Machine-learning estimates, not calculations

compound  symmetry  system  theory  result
polar orthorhombic HfO2  -  As on interstitial sites in the +3 charge state  estimated r2SCAN  migration barrier 2.06 eV
ZrO2  P42/nmc  chlorine hopping via vacancies, tetragonal, on O's site, paired with a vacancy of O, charge +1  ML-predicted HSE06  kinetic barrier to long-range diffusion 2.63 eV
YF3  Pnma  interstitially diffusing Sb, q = -1, orthorhombic  surrogate r2SCAN  activation energy for migration 0.61 eV
4H-SiC  -  mobile interstitial Mn with charge +3  ML-predicted r2SCAN  migration barrier 2.79 eV
GaP  F-43m  F migration by the vacancy mechanism, zinc-blende, on P's site, paired with a vacancy of P, charge +3  ML-predicted HSE06  migration barrier 2.52 eV
CoSi2  -  vacancy-mediated In_Si (V_Si partner), fluorite-type  ML-predicted r2SCAN  migration barrier 2.46 eV
crystalline InGaZnO4, with Ga and Zn ordered in rows  -  Pt(i)(0)  ML-estimated HSE06  kinetic barrier to long-range diffusion 1 eV
anatase TiO2  -  Mn in interstitial configuration [+2]  ML-r2SCAN  migration barrier 0.79 eV
ZnO  -  Al(i), q = +1, wurtzite  surrogate HSE06  migration energy 1.19 eV
Ti  P63/mmc  Bi_Ti–V_Ti pair, hcp  ML-predicted r2SCAN  migration barrier 0.75 eV
fcc Ni  -  Pt_Ni–V_Ni pair  estimated r2SCAN  rate-limiting migration barrier 1.42 eV
AlAs  F-43m  0 state of Ru atom at an interstitial site, zinc-blende  ML-r2SCAN  energy barrier for diffusion (excluding formation) 1.07 eV
Co  P63/mmc  vacancy-mediated Fe diffusion, hcp, on Co's site, paired with a vacancy of Co  ML-r2SCAN  migration energy 0.75 eV
hafnon, HfSiO4  -  Mn(i) [0]  ML-r2SCAN  migration barrier 0.61 eV
Al2O3  C2/m  Si migration by the vacancy mechanism, θ-phase, on O's site, paired with a vacancy of O, charge -2  ML-predicted r2SCAN  migration energy 4.32 eV
BAs  F-43m  interstitial Br atom carrying total charge +1, zinc-blende  ML-estimated HSE06  hopping barrier for long-range diffusion 2.05 eV
ZnTe  F-43m  S atom at an interstitial site in the 0 charge state, zinc-blende  ML-HSE06  migration barrier 0.72 eV
fluorite-type NiSi2  -  mobile interstitial H  surrogate r2SCAN  rate-limiting migration barrier 0.5 eV
AlN  P63mc  interstitial Y atoms carrying total charge +3, wurtzite  ML-r2SCAN  migration enthalpy 1.62 eV
orthorhombic NiSi  -  N_Ni bound to a nearest-neighbour Ni vacancy  ML-r2SCAN  migration barrier 2.25 eV
InP  F-43m  migration of interstitial Ni, zinc-blende, charge 0  surrogate r2SCAN  energy barrier for diffusion (excluding formation) 0.73 eV
BN  -  Sr_B with a neighbouring V_B, q = -4, zinc-blende  estimated r2SCAN  migration barrier 3.67 eV
CdTe  F-43m  Ta_int(0), zinc-blende  ML-estimated r2SCAN  hopping barrier for long-range diffusion 1.09 eV
HfZrO4  Pc  migration of interstitial Fe, ordered ferroelectric, charge 0  ML-r2SCAN  activation energy for migration 1.54 eV
ZnSe  -  +2 state of interstitially diffusing As, zinc-blende  surrogate r2SCAN  hopping barrier for long-range diffusion 0.7 eV
MgO  Fm-3m  Pt migration by the interstitial mechanism, rock-salt, charge +1  ML-estimated HSE06  hopping barrier for long-range diffusion 0.79 eV
Ge  -  vacancy-mediated Sn_Ge (V_Ge partner) in charge state 0, diamond-cubic  surrogate HSE06  energy barrier for diffusion (excluding formation) 0.97 eV
GaN  P63mc  W_Ga bound to a nearest-neighbour Ga vacancy in charge state 0, wurtzite  ML-estimated r2SCAN  migration barrier 2.91 eV
CaF2  Fm-3m  Nb_Ca-V_Ca pair carrying total charge 0, fluorite-type  ML-HSE06  rate-limiting migration barrier 2.98 eV
Si  -  interstitial Mn atom [+2], diamond-cubic  ML-estimated HSE06  rate-limiting migration barrier 0.76 eV
rutile SnO2  -  Fe_int(0)  ML-predicted HSE06  long-range migration barrier 0.3 eV
Sc2O3  Ia-3  interstitial Cd, q = +2, bixbyite  estimated r2SCAN  activation energy for migration 1.24 eV